# Estimates from a network trained on simulations for materials that may not exist (not first-principles results)

Task: estimate the ML-DFT-r2SCAN result for the (1 2 0) facet of Cu2CrSiS4 (No. 31) (from the bulk band edges).
Answer: VBM depth below vacuum 5.0 eV

Q: What does ML-DFT-r2SCAN give for the (10-14) facet of BaCa2Sn3B6O18 (No. 148) (from the bulk band edges)?
A: The VBM depth below vacuum is 7.2 eV.

Q: What does ML-r2SCAN+rVV10 give for the (1 0 2) facet of InAlP2 (No. 122) (from the bulk band edges)?
A: The VBM depth below vacuum is 5.7 eV.

Task: estimate the ML-DFT-HSE06 result for the (001) surface of K2PdSi5S12 (I4/mcm) (from the bulk band edges).
Answer: VBM depth below vacuum 5.7 eV